Worth remembering: Sn4Mn6GdP2 (P6/mmm) has an ML-estimated cell parameter c of 9.26 Å.